## AgGaTeSe in Cc
ML-HSEsol results
ΔHf: -0.45 eV atom⁻¹

## Sr2SbO2Te2 in C2/m
ML-r2SCAN results
ΔHf: -1.83 eV atom⁻¹

## La2MgAl7 in P-4m2
ML-r2SCAN results
ΔHf: -0.38 eV atom⁻¹

## InGa3Ni12Ir2Pt4 in P3m1
ML-r2SCAN results
ΔHf: -0.18 eV atom⁻¹

## AuSb2P in Cm
ML-r2SCAN results
ΔHf: 0.06 eV atom⁻¹

## AgCu2SbS4 in Pmn21
ML-PBEsol results
ΔHf: -0.18 eV atom⁻¹

## LiAl2PN4 in Pmn21
ML-r2SCAN+rVV10 results
ΔHf: -1.36 eV atom⁻¹

## Ti3ScO6 in Ia-3
ML-r2SCAN+U results
ΔHf: -3.34 eV atom⁻¹

## AgIn15Se16S8 in P1
ML-HSE06+D3 results
ΔHf: -0.51 eV atom⁻¹

## Ca3AsP in Pnma
ML-r2SCAN results
ΔHf: -1.35 eV atom⁻¹

## Li2Ti3Pt in C2/m
ML-r2SCAN results
ΔHf: -0.31 eV atom⁻¹

## Cr2Te4O11 in P21/c
ML-r2SCAN+U+rVV10 results
ΔHf: -1.52 eV atom⁻¹

## BBiOS2 in P4/nmm
ML-vdW-DF3-opt2 results
ΔHf: -1.04 eV atom⁻¹

## K2PdBr4Cl2 in C2/m
ML-r2SCAN+rVV10 results
ΔHf: -1.22 eV atom⁻¹

## CuGa3O6 in I-4m2
ML-r2SCAN results
ΔHf: -1.64 eV atom⁻¹

## InNb3O9 in C2/c
ML-r2SCAN results
ΔHf: -2.57 eV atom⁻¹

## BiBO3 in P63/m
ML-HSE06 results
ΔHf: -1.85 eV atom⁻¹

## HfSn in Cmcm
ML-optB86b-vdW results
ΔHf: -0.25 eV atom⁻¹

## ScSeF in P63mc
ML-r2SCAN results
ΔHf: -2.91 eV atom⁻¹

## Ni3PtRh2 in I-42m
ML-r2SCAN results
ΔHf: 0.00 eV atom⁻¹

## LiTaFeGe in F-43m
ML-r2SCAN+rVV10 results
ΔHf: -0.20 eV atom⁻¹

## Na2Zn(SO4)2·16H2O in P-1
ML-r2SCAN+rVV10 results
ΔHf: -1.22 eV atom⁻¹

## C28H34CuN4O6 in Pnma
ML-r2SCAN+rVV10 results
ΔHf: -0.21 eV atom⁻¹

## Mg16CrPt12 in R3m
ML-r2SCAN results
ΔHf: -0.75 eV atom⁻¹